formula & symmetry & functional & hole density of states mass [m_e] \\
\hline
La3ZnScS7 & P63 & ML-r2SCAN meta-GGA & 1.3 \\
Rb6Dy21S34Cl & Cmc21 & ML-r2SCAN+rVV10 & 3.2 \\
CrRaO$_4$ & #88 & ML-r2SCAN meta-GGA & 10 \\
RbLi2CuSe2 & I4/mmm & ML-r2SCAN+rVV10 & 2.6 \\
C$_{26}$H$_{10}$N$_4$O$_4$ & #2 & ML-r2SCAN+rVV10 & 5 \\
AuMnCs$_2$Se$_4$ & #38 & ML-r2SCAN+rVV10 & 6 \\
Al$_2$Ga$_2$Co$_2$TeOsO$_{12}$ & #9 & ML-r2SCAN+U & 9 \\
Ge$_{13}$H$_{20}$C$_4$S$_7$ & #7 & ML-r2SCAN+rVV10 & 3.9 \\
Sr$_2$MgRb$_3$F$_9$ & #164 & ML-r2SCAN meta-GGA & 25 \\
Co$_5$La$_6$F$_{28}$ & #35 & ML-r2SCAN+U+rVV10 & 20 \\
Cd$_7$Mg$_8$SrO$_{16}$ & #2 & ML-r2SCAN meta-GGA & 3.6 \\
Li$_2$O$_2$ & #71 & ML-r2SCAN meta-GGA & 4 \\
Be4BPS4 & Pmn21 & ML-r2SCAN+rVV10 & 1.3 \\
RbLiSc2Mo4O16 & C2/c & ML-r2SCAN meta-GGA & 8 \\
KCsSb & #194 & ML-r2SCAN+rVV10 & 3.5 \\
Y$_2$C$_3$O$_6$ & #174 & ML-r2SCAN meta-GGA & 9 \\